{"formula": "FrU(PO4)2(10-12)", "sg": "P-3m1", "xc": "ML-r2SCAN+U", "ionization energy [eV]": 6.52}
{"formula": "Pb2SiO4 (lead orthosilicate)", "sg": "P2_1/c", "case": "(10-1) facet", "xc": "ML-r2SCAN", "ionization energy [eV]": 5.45}
{"formula": "(NO2)TaF6", "sg": "Cmmm", "case": "(111) surface", "xc": "ML-r2SCAN+rVV10", "ionization energy [eV]": 9.92}
{"formula": "Cs3Ag3Bi2(0001)", "sg": "R-3m", "xc": "ML-r2SCAN", "ionization energy [eV]": 2.73}
{"formula": "MnY2Se2Te2", "sg": "Imma", "case": "(103) surface", "xc": "ML-r2SCAN", "ionization energy [eV]": 5.17}
{"formula": "La3Fe2P15O37(10-2)", "sg": "P-1", "xc": "ML-r2SCAN+U", "ionization energy [eV]": 5.49}
{"formula": "LiLaTiO4", "sg": "P4/nmm", "case": "(001) surface", "xc": "ML-r2SCAN", "ionization energy [eV]": 5.51}
{"formula": "Y2Si2O7 (YDS)", "sg": "P4_12_12", "case": "(001) facet", "xc": "ML-r2SCAN", "ionization energy [eV]": 5.99}
{"formula": "SnS", "sg": "P213", "case": "(110) surface", "xc": "ML-r2SCAN+rVV10", "ionization energy [eV]": 5.25}
{"formula": "MgZn2Se3(100)", "sg": "Cmc2_1", "xc": "ML-r2SCAN", "ionization energy [eV]": 6.40}
{"formula": "HoMoO4Br", "sg": "C2/m", "case": "(31-1) surface", "xc": "ML-r2SCAN", "remark": "4f levels left out", "ionization energy [eV]": 7.29}
{"formula": "BaLi2S2(10-11)", "sg": "P-3m1", "xc": "ML-r2SCAN+rVV10", "ionization energy [eV]": 4.51}
{"formula": "K2PtO2(011)", "sg": "Immm", "xc": "ML-r2SCAN", "ionization energy [eV]": 1.64}
{"formula": "LaBiC2N4F2(100)", "sg": "P2_1", "xc": "ML-r2SCAN", "ionization energy [eV]": 6.43}
{"formula": "C5H12ClNO2(10-2)", "sg": "P2_1", "xc": "ML-r2SCAN+rVV10", "ionization energy [eV]": 6.24}
{"formula": "CsNi2Fe3O4(BO3)2(201)", "sg": "Pbam", "xc": "ML-r2SCAN+U", "ionization energy [eV]": 4.60}
{"formula": "Ca2Al2HfO7(201)", "sg": "P-42_1m", "xc": "ML-r2SCAN", "ionization energy [eV]": 5.90}
{"formula": "K2GaAlSe3S", "sg": "C2/c", "case": "(001) surface", "xc": "ML-r2SCAN", "ionization energy [eV]": 5.27}
{"formula": "Sr(HSO4)2", "sg": "P-1", "case": "(001) surface", "xc": "ML-r2SCAN+rVV10", "ionization energy [eV]": 8.07}
{"formula": "CdC2O4·3H2O(011)", "sg": "P-1", "xc": "ML-r2SCAN", "ionization energy [eV]": 6.79}
{"formula": "NaBaMgThN3(110)", "sg": "C2/m", "xc": "ML-r2SCAN", "ionization energy [eV]": 2.17}
{"formula": "AgCd2GaSe4(010)", "sg": "Cm", "xc": "ML-r2SCAN", "ionization energy [eV]": 5.69}
{"formula": "AsOF3 (arsenic oxytrifluoride)", "sg": "Pnma", "case": "(010) facet", "xc": "ML-r2SCAN+rVV10", "ionization energy [eV]": 10.01}
{"formula": "TaWO5(001)", "sg": "P-1", "xc": "ML-r2SCAN", "ionization energy [eV]": 5.80}